| Compound | Space group | System | Theory | Conduction band minimum below the vacuum level [eV] |
|---|---|---|---|---|
| (01-12) barium phosphate surface | R-3m | from the bulk band edges | ML-r2SCAN | -0.08 |
| (010) HgCdSe2 surface | Pmn21 | from the bulk band edges | ML-HSE06 | 5.35 |
| (010) YNb3N6 surface | P21/m | from the bulk band edges | ML-r2SCAN | 4.49 |
| Fe2As2O7 | P-1 | (001) surface, from the bulk band edges | ML-HSE06 | 3.49 |